At the ML-r2SCAN level, SrCa2Fe2CoB6 [Pnma, #62] shows an estimated band gap of 0.00 eV.
At the ML-r2SCAN level, amorphous Ti46Sr44Si10 oxide (remark: a learned potential made the glass) shows a formation energy of -3.19 eV/atom.
According to ML-r2SCAN, MgAg2Sn2Pt5Au18 [R-3m, #166] has a bulk modulus of 148 GPa.
At the ML-HSE06 level, NaAg15Ga16Se24S8 [P1, #1] shows a formation energy of -0.62 eV/atom.
According to ML-r2SCAN, from the Fermi surface, Cu2AgB3 [P-3m1, #164] has a mean plasma frequency of 4.62 eV.
According to ML-r2SCAN+rVV10, PdAs2(110) (Pa-3) deposited on GaAs(110) (F-43m) (remark: this method failed a lab check) has a work of separation of 1.25 J/m².
According to an ML model of the study of a defect (r2SCAN+rVV10, against HSE06's band edges), H_i in arsenic(III) telluride [P2_1/m, #11] (remark: further charges may be stable) has a defect's formation energy in mid-gap, under the growth that favours it of 1.46 eV.
At the ML-r2SCAN on a learned potential's paths level, Ti diffusion via vacancies in Ti5Ge3 [I4/mcm, #140] (path: the easiest) shows a migration barrier of 0.97 eV.